Output of a DFT surrogate for materials that may not exist (not simulated directly):

Task: estimate the ML-r2SCAN result for Au3Ir6Nb5La10 [Cm, no. 8].
Answer: mean linear CTE at room temperature 8.5 ppm/K

Task: estimate the ML-r2SCAN result for Hf3Ba4O10 [I4/mmm, no. 139].
Answer: mean linear CTE at room temperature 7.6 ppm/K

Task: estimate the ML-r2SCAN result for LaRhGe2 [Cmcm].
Answer: mean linear CTE at room temperature 10.3 ppm/K

Task: estimate the ML-r2SCAN+rVV10 result for VAsPd [P1].
Answer: mean linear CTE at room temperature 11.2 ppm/K

Task: estimate the ML-r2SCAN, quasi-harmonic to first order result for Ir3HoGe7 [R-3c, no. 167].
Answer: average linear CTE at room temperature (r2SCAN) 8.8 ppm/K

Q: What does ML-r2SCAN give for Sc4CP2 [Pbam]?
A: The mean linear CTE at room temperature is 9.2 ppm/K.

Task: estimate the ML-r2SCAN, quasi-harmonic to first order result for CoThB4 [Pbam, no. 55].
Answer: average linear CTE at room temperature (r2SCAN) 6.9 ppm/K

Q: What does ML-r2SCAN give for La9Y3LuZr3N16 [F222]?
A: The mean linear CTE at room temperature is 8.4 ppm/K.

Q: What does ML-r2SCAN give for CO3 [Cmce, no. 64]?
A: The mean linear CTE at room temperature is 29.5 ppm/K.

Task: estimate the ML-r2SCAN, quasi-harmonic to first order result for Pd3RhB2 [Pm, no. 6].
Answer: average linear CTE at room temperature (r2SCAN) 9.6 ppm/K

Q: What does ML-r2SCAN, quasi-harmonic to first order give for Tl3HgSc5 [P6_3/mcm, no. 193]?
A: The average linear CTE at room temperature (r2SCAN) is 13.4 ppm/K.

Task: estimate the ML-r2SCAN, quasi-harmonic to first order result for YDyCaSe4 [Pnma, no. 62].
Answer: average linear CTE at room temperature (r2SCAN) 11.6 ppm/K

Task: estimate the ML-r2SCAN, quasi-harmonic to first order result for Au2Os2BaCs4F20 [P2/m, no. 10].
Answer: average linear CTE at room temperature (r2SCAN) 26.1 ppm/K

Task: estimate the ML-r2SCAN, quasi-harmonic to first order result for AlCrY2C [P4/mmm, no. 123].
Answer: average linear CTE at room temperature (r2SCAN) 8.2 ppm/K

Task: estimate the ML-r2SCAN+rVV10 result for Tl3Sn3Se8 [I-43d].
Answer: mean linear CTE at room temperature 18.4 ppm/K

Q: What does ML-r2SCAN give for palladium monogermanide [Pnma, no. 62]?
A: The mean linear CTE at room temperature is 12.7 ppm/K.